Surrogate-model predictions

Within ML-predicted HSE06, a nearest-neighbor pair of a Ti_Hf substitution and a Mg_Zr substitution in HfZrO4 in Pc (an ordered alloy) (remark: shallow levels aren't counted) is found to have a -3/-4 level, VBM-referenced of 5.41 eV.
The C_i-Li_i pair in quartz (SiO2) in P3221 was studied in ML-predicted HSE06, where its reaction energy gain for C_i(+2) + Li_i(+1) → C_i–Li_i(+3) equals -1.73 eV.
The Ti_Zn-O_i complex in zinc-blende ZnTe was studied in ML-HSE06 (remark: shallow levels aren't counted), where its transition level above valence band (+1/0) equals 0.76 eV.
Within surrogate HSE06, a single Hf vacancy next to N at an interstitial site in monoclinic HfO2 is found to have a binding energy when E_F lies at mid-gap of 3.29 eV.
The F_N-Cr_i pair in wurtzite GaN in P63mc was studied in ML-HSE06 (remark: shallow levels aren't counted), where its thermodynamic +5/+4 level above the valence band equals 0.01 eV.
A nearest-neighbor pair of Si substituting for Hf and Nb replacing a Si atom in HfSiO4 in I41/amd was studied in ML-estimated HSE06 (remark: shallow levels aren't counted), where its transition level above valence band (+2/+1) equals 0.34 eV.
Within estimated HSE06, Na at a Si site paired with a H atom at an interstitial site in zinc-blende SiGe (an ordered alloy) (remark: shallow levels aren't counted) is found to have a 0/-1 thermodynamic level (from VBM) of 0.47 eV.
As on interstitial sites carrying total charge +1 in MgO (rock-salt) was studied in ML-predicted r2SCAN, where its long-range migration barrier equals 1.08 eV.
O at a C site paired with a Zn atom occupying a C site in 4H-SiC was studied in estimated HSE06, where its binding energy evaluated at mid-gap equals 2.34 eV.
Within surrogate HSE06, interstitial Ta with charge +1 in zinc-blende GaAs is found to have a hopping barrier for long-range diffusion of 1.62 eV.
Within estimated HSE06, the P-on-N substitution next to Si occupying one B site in bulk hexagonal BN is found to have a binding energy (Fermi level at mid-gap) of 0.27 eV.
Within ML-predicted r2SCAN, Ti migration by the interstitial mechanism in Si in Fd-3m (diamond-cubic, charge +2) is found to have a migration barrier of 1.52 eV.
A complex of the Cl-on-O substitution and one Sr atom in place of a host Y atom at nearest-neighbour separation in bixbyite Y2O3 was studied in ML-HSE06 (remark: shallow levels aren't counted), where its energy of the +1/0 transition above the valence band top equals 0.6 eV.
An extra Be atom between lattice sites paired with F at an interstitial site at nearest-neighbour distance in sapphire (Al2O3) was studied in ML-estimated HSE06, where its binding energy (positive if they attract) (Fermi level at the valence band's top) equals -0.32 eV.
Within ML-HSE06, Mn at an interstitial site with the O-on-As substitution as its nearest neighbour in zinc-blende AlAs is found to have a fixed-charge binding energy (q = +1) of 1.01 eV.
Within estimated HSE06, Ag on W's site next to Sn on W's site in bulk 2H-WS2 is found to have a binding energy of the pair in charge state -3 of -0.41 eV.
Within ML-estimated HSE06, vacancy-mediated Fe_Ti (V_Ti partner) in charge state -4 in TiO2 (rutile) is found to have a migration barrier of 1.75 eV.
Within ML-DFT (r2SCAN), vanadium migration by the vacancy mechanism in ZrN in Fm-3m (rock-salt, on Zr's site, paired with a vacancy of Zr) is found to have a migration barrier of 3.89 eV.
Within surrogate r2SCAN, O on N moving with a neighbouring V_N with charge 0 in wurtzite AlN is found to have a diffusion barrier of 4.89 eV.
Within surrogate r2SCAN, the interstitial Sn atom in charge state +4 in rhombohedral YOF is found to have a migration enthalpy of 2.73 eV.
An O vacancy beside Re in place of one Be atom in wurtzite BeO in P63mc was studied in ML-predicted HSE06, where its binding energy associated with Re_Be(-1) + v_O(-1) → Re_Be–v_O(-2) equals 4.45 eV.
The Mg-on-Cd substitution next to a vacancy left by a missing Cd atom in zinc-blende CdTe was studied in ML-predicted HSE06, where its binding energy of the pair in charge state -2 equals 0.04 eV.
Within estimated HSE06, an interstitial Cr atom as a nearest neighbour of I occupying one O site in beta-Ga2O3 is found to have a binding energy of the complex formed via I_O(+1) + Cr_i(+3) → I_O–Cr_i(+4) of -1.18 eV.
Mg on the Ca site paired with an extra, interstitial O atom in cubic CaF2 was studied in estimated HSE06, where its binding energy (positive if they attract) (Fermi level at the conduction band's bottom) equals 0.2 eV.